# Approximate values from a learned model for real and hypothetical materials

1. FeSn5BiRh15 (space group Immm, #71): ML-r²SCAN transport spin polarization 17 %
2. Ag2Ru2S7 (space group Fd-3m): ML-r²SCAN transport spin polarization 3 %
3. Ni9InSn2 (space group P4/mmm, #123): ML-r²SCAN transport spin polarization 17 %
4. CrMnTa2 (space group Pmn21): ML-r²SCAN transport spin polarization -15 %
5. NbTaCuCr (space group F-43m, #216): ML-r²SCAN transport spin polarization -19 %
6. Ta4Nb3Mn (space group P4/mmm, #123): ML-r²SCAN transport spin polarization 0 %
7. Y3VAg4 (space group P4/mmm, #123): ML-r²SCAN transport spin polarization -13 %
8. Ca2SmIrO6 (space group P-3, #147): ML-r²SCAN (remark: 4f moments left out) transport spin polarization -100 %
9. YCoNi (space group Ima2, #46): ML-r²SCAN transport spin polarization 25 %
10. HfMg6GaNi2Pd5 (space group P4/mmm, #123): ML-r2SCAN+rVV10 transport spin polarization 8 %
11. VWPt2 (space group P-31m, #162): ML-r²SCAN transport spin polarization -1 %
12. BaCo5Si3 (space group Cmcm, #63): ML-r²SCAN transport spin polarization 55 %
13. CoPtRh (space group Fdd2, #43): ML-r²SCAN transport spin polarization 24 %
14. Mn4Ga11 (space group P-1, #2): ML-r²SCAN transport spin polarization 26 %
15. La2TiIr4Ga3 (space group Cm, #8): ML-r²SCAN transport spin polarization 4 %
16. Y2Fe2Ag (space group P4/mbm): ML-r²SCAN transport spin polarization 41 %
17. Hf3Mn2AlCo7Si6 (space group P-6m2, #187): ML-r²SCAN transport spin polarization 13 %
18. Heusler Ni2MnSi: ML-r²SCAN transport spin polarization 54 %
19. Ti4Ni3Rh (space group R-3m): ML-r²SCAN transport spin polarization -2 %
20. Cu5LaIn4 (space group P4/mmm, #123): ML-r²SCAN transport spin polarization 4 %
21. ScHfMn2 (space group P4/mmm, #123): ML-r²SCAN transport spin polarization 36 %
22. Ru3Ir (space group Pmm2, #25): ML-r²SCAN transport spin polarization 4 %
23. Y6CoSb2 (space group P-62m, #189): ML-r2SCAN+rVV10 transport spin polarization 52 %
24. CrRh4Zn3 (space group P4/mmm): ML-r²SCAN transport spin polarization -11 %